- hexagonal Pb$_{2}$LuAl$_{3}$O$_{8}$ (P$\bar{6}$2m): ML-r2SCAN+rVV10 m$_{e}$* 0.7 m₀
- monoclinic ZnAl$_{10}$O$_{16}$ (Cm): ML-r2SCAN+U (remark: without LO-TO splitting) maximum zone-center phonon frequency (no LO-TO splitting) 879 cm⁻¹